Learned estimates of DFT results for possibly hypothetical materials (not first-principles results).

formula & space group & method & result \\
\hline
Sc5NiPb3 & P6_3/mcm & ML-r2SCAN & formation energy -0.5 eV/atom \\
TaNbO3F3 & Cc & ML-r2SCAN & bulk modulus 100 GPa \\